Estimates for ideal, clean interfaces

[surrogate r2SCAN+rVV10] RbHoSe₂(101̄4) covered by Si(111): work of separation per unit area = 0.97 J m⁻²